Estimated by a model fitted to DFT

compound  space group  system  method  result
monoclinic hafnia  P2_1/c, #14  complex formed by a Mg substitutional on Hf and a Lu substitutional on Hf  ML-estimated HSE06 hybrid DFT  binding energy (positive if they attract) (between neutral defects) 0.86 eV
4H-SiC  P63mc  B on C's site next to Sb on C's site  estimated HSE06 hybrid DFT  binding energy (positive if they attract) (B_C(-1) + Sb_C(+1) → B_C–Sb_C(0)) 0.63 eV